Neural-network predictions (not first-principles results).

Task: estimate the ML-r²SCAN result for the (001) surface of SnTi3O8 in P21/c.
Answer: valence band maximum below the vacuum level 7.67 eV